Please note that all values here are machine-learned estimates of the indicated method's results, not actual calculations or measurements. Some random noise has been added.

According to ML-predicted HSE06, the association energy for neutral defects (positive means attraction) for As on O's site next to Cl on O's site in wurtzite ZnO (P63mc) equals 1.5 eV.
ML-predicted r2SCAN work of separation after relaxation for a layer of CuZn(110) on a substrate of N-terminated TaN(0001) (tungsten carbide type) with B at 12.8 atoms per nm² sandwiched between them (remark: not checked against measurements): 1.7 J m⁻².
The ML-predicted r2SCAN prediction for the work of separation (relaxed separated slabs minus the joined interface, per unit area, with the impurity on its preferred side) of the interface between Cu(111) and Ti-terminated aluminium diboride-structured TiB₂(0001) containing N at 11.2 atoms per nm² (remark: not checked against measurements) is about 2.1 J m⁻².
Estimated association energy (positive = bound) for neutral pair from neutral constituents for a Zr_i-Ag_i pair in ZnTe (zinc telluride) (ML-predicted HSE06): about 0.4 eV.
In ML-predicted r2SCAN, the bulk-to-interface transfer energy (dopant energy at the best interface site minus that in the semiconductor) associated with Mo at an interstitial site sitting between the K film and the Si(111) surface (remark: an idealized interface) is about -1.3 eV.
Q: What is the ML-predicted HSE06 Eb for neutral defects (energy released on pairing) for H on S's site next to N on S's site in 2H-MoS2 (P63/mmc)? A: about 0.30 eV.
ML-predicted r2SCAN puts the segregation energy (dopant energy at the best interface site minus that inside the semiconductor) for an interstitial Pd atom at the interface that Ge(111) forms with Zr₂Rh (remark: an idealized interface) at -2.11 eV.
The table lists the ML-predicted r2SCAN relaxed separation energy per unit area for the Ta(110)/β-YF3-structured YF₃(111) stack with an amount of H equivalent to 0.88 ML between the layers (remark: not checked against measurements) as 0.3 J m⁻².
Evaluating the Eb (neutral defects, positive means attraction) for the W_Si–In_Si complex in zinc blende Si0.5Ge0.5 (an ordered alloy) with ML-predicted HSE06 gives about 0.2 eV.
The ML-predicted r2SCAN functional places the relaxed work of separation (impurity left on the energetically preferred surface) for a layer of Ru(0001) on a substrate of litharge-structured PbO(001) with 2/3 ML of C sandwiched between them (remark: not checked against measurements) at 0.04 J m⁻².
